Approximate values: calculated results with some random noise added.

Applied to Fe migration by the interstitial mechanism in AlAs (F-43m, zinc-blende, charge +1, unpaired electrons: 3), approximate HSE06 gives the energy barrier for three-dimensional migration as about 0.92 eV.
In the approximate r2SCAN description of vacancy-mediated Cl diffusion on the S sublattice in bulk 2H-molybdenum disulfide (charge state +1) (remark: In r2SCAN, at the highest saddle, a mostly empty level lies below the host's valence edge, so the defect may not quite hold this charge there), the migration energy in the (0 0 1) plane is about 2.89 eV.
At the approximate r2SCAN level, the migration energy in the (0 0 1) plane for Cuᵢ diffusion in bulk 2H-molybdenum disulfide (charge state +1) is 0.44 eV.
The approximate HSE06 functional places the migration energy in the (0 0 1) plane for Siᵢ diffusion in tetragonal tin monoxide (charge state 0) (remark: In r2SCAN a form with the displaced host atom further from the guest, or the host further rearranged, lies up to 0.2 eV below the lowest compact form; In r2SCAN, at the lowest form, the triplet lies only +0.07 eV from the closed shell before it relaxes, and no path was calculated in it) at 2.42 eV.
The energy barrier for three-dimensional migration obtained with approximate HSE06 for Sn migration by the interstitial mechanism in InP (F-43m, zinc-blende, charge 0) is about 0.9 eV.
Entry for Tiᵢ diffusion in bixbyite scandium oxide (charge state +4) (remark: r2SCAN's barrier changed by -0.44 eV from the smaller supercell to the larger, so it may not be converged in the cell's size; In r2SCAN a form with the displaced host atom further from the guest, or the host further rearranged, lies up to 0.1 eV below the lowest compact form): approximate r2SCAN energy barrier for three-dimensional migration = about 2.36 eV.
